Neural-network predictions for real and hypothetical materials:

* monoclinic Ac1 Ge1 O5 Sc1 (space group C2/c), vacancy on the O sublattice: ML-r²SCAN (remark: further charges may be stable) transition level above valence band (0/-1) 5.02 eV
* tetragonal Sn3O4 (tritin tetroxide) (space group P4_2/mbc), vacancy on the O sublattice: ML-r²SCAN with HSE06 band edges (remark: further charges may be stable) transition level above valence band (0/-1) 2.05 eV
* monoclinic Cl6 Cu2 H8 O1 Se14 (space group C2/c), vacancy on the Se sublattice: ML-r²SCAN+rVV10 with HSE06 band edges (remark: further charges may be stable) transition level above valence band (0/-1) 1.53 eV
* Cs2YSi2H2O5 (space group C2/c), Cs on O's site: ML-DD-RSH-CAM (remark: further charges may be stable) transition level above valence band (0/-1) 4.63 eV
* orthorhombic Bi2 O5 Se1 (space group Aem2), Sb substituting for O: ML-r²SCAN+rVV10 with HSE06 band edges (remark: further charges may be stable) transition level above valence band (0/-1) 2.23 eV
* Ra3La2Al4O12 (space group Pnma), Pt on O's site: ML-r²SCAN with HSE06 band edges (remark: further charges may be stable) transition level above valence band (0/-1) 3.38 eV
* monoclinic Al2 Ca1 P4 Sr2 (space group C2/m), Ge substituting for P: ML-r²SCAN+rVV10 with HSE06 band edges (remark: further charges may be stable) transition level above valence band (0/-1) 0.39 eV
* tetragonal SnS2 (tin disulfide) (space group I4_1/acd), Mn substituting for Sn: ML-HSE06 (remark: further charges may be stable) transition level above valence band (0/-1) 1.11 eV
* rhombohedral Si5O(PO4)6 (silicon oxide phosphate) (space group R-3), As substituting for Si: ML-r²SCAN with HSE06 band edges (remark: further charges may be stable) transition level above valence band (0/-1) 4.01 eV
* rhombohedral B16 Bi7 O48 Sc8 Tl1 (space group R-3), Mn substituting for Sc: ML-HSE06 (remark: further charges may be stable) transition level above valence band (0/-1) 1.68 eV
* MgSeO3 (space group Pnma), Cl on O's site: ML-r²SCAN with HSE06 band edges (remark: further charges may be stable) transition level above valence band (0/-1) 4.05 eV
* tetragonal Be1 Mg1 P4 Sn2 (space group I-4), Fe substituting for Sn: ML-HSE06 (remark: further charges may be stable) transition level above valence band (0/-1) 0.35 eV
* tetragonal SrWO4 (strontium tungstate) (space group I4_1/a), Rh substituting for Sr: ML-r²SCAN with HSE06 band edges (remark: further charges may be stable) transition level above valence band (0/-1) 4.16 eV
* tetragonal As1 Hg1 Na1 S4 (space group I-4), antisite As on the Hg sublattice: ML-HSE06 (remark: further charges may be stable) transition level above valence band (0/-1) 1.78 eV
* hexagonal Rb1 Sb1 Sn1 (space group P6_3mc), Cr substituting for Sb: ML-HSE06 (remark: further charges may be stable) transition level above valence band (0/-1) 0.34 eV
* Y2Se3 (space group Fddd), Zn on Y's site: ML-r²SCAN+rVV10 with HSE06 band edges (remark: further charges may be stable) transition level above valence band (0/-1) 0.40 eV
* cubic Am1 O6 Ra2 Sc1 (space group Fm-3m), Al substituting for Ra: ML-r²SCAN with HSE06 band edges (remark: further charges may be stable) transition level above valence band (0/-1) 2.86 eV
* monoclinic Al2 Ga1 N3 (space group Cc), Mg substituting for Ga: ML-r²SCAN with HSE06 band edges (remark: further charges may be stable) transition level above valence band (0/-1) 0.95 eV
* AgCd2GaS4 (space group Pmn21), Zn on Ga's site: ML-r²SCAN with HSE06 band edges (remark: further charges may be stable) transition level above valence band (0/-1) 0.41 eV
* LiPrO2 (space group P21/c), Cr on Li's site: ML-HSE06 (remark: further charges may be stable; 4f levels left out) transition level above valence band (0/-1) 4.15 eV
* tetragonal Ba2 H1 O3 Y1 (space group P4/nmm), vacancy on the O sublattice: ML-r²SCAN with HSE06 band edges (remark: further charges may be stable) transition level above valence band (0/-1) 4.43 eV
* orthorhombic Cu2 Mg1 S2 Se2 Si1 (space group Fmm2), Ce substituting for Mg: ML-r²SCAN with HSE06 band edges (remark: further charges may be stable) transition level above valence band (0/-1) 2.28 eV
* tetragonal MgGeN2 (magnesium germanium nitride) (space group I-42d), antisite Ge on the N sublattice: ML-r²SCAN with HSE06 band edges (remark: further charges may be stable) transition level above valence band (0/-1) 2.82 eV
* monoclinic Cr1 P2 Rb1 S7 (space group C2), C substituting for P: ML-r²SCAN+rVV10 with HSE06 band edges (remark: further charges may be stable) transition level above valence band (0/-1) 1.13 eV
* cubic C3 Y4 (space group I-43d), Zr substituting for Y: ML-r²SCAN with HSE06 band edges (remark: further charges may be stable) transition level above valence band (0/-1) 1.08 eV
* rhombohedral Cd1 Ga1 P1 S1 (space group R3m), C substituting for P: ML-r²SCAN with HSE06 band edges (remark: further charges may be stable) transition level above valence band (0/-1) 0.07 eV
* orthorhombic Bi6 Cr2 Se14 Sn1 (space group Pnna), Mn substituting for Sn: ML-HSE06 (remark: further charges may be stable) transition level above valence band (0/-1) 0.17 eV
* La2MgPtO6 (space group P21/c), N on O's site: ML-HSE06 (remark: further charges may be stable) transition level above valence band (0/-1) 1.71 eV
* Cu2ZnSiTe2S2 (space group C2), N on S's site: ML-r²SCAN with HSE06 band edges (remark: further charges may be stable) transition level above valence band (0/-1) 0.15 eV
* orthorhombic B2 Ba1 Se4 (space group Cccm), N substituting for Se: ML-HSE06 (remark: further charges may be stable) transition level above valence band (0/-1) 0.89 eV
* cubic Al1 Ge1 Li1 (space group F-43m), antisite Li on the Al sublattice: ML-r²SCAN with HSE06 band edges (remark: further charges may be stable) transition level above valence band (0/-1) 0.00 eV
* SrHfN2 (space group R-3m), C on N's site: ML-r²SCAN with HSE06 band edges (remark: further charges may be stable) transition level above valence band (0/-1) 0.59 eV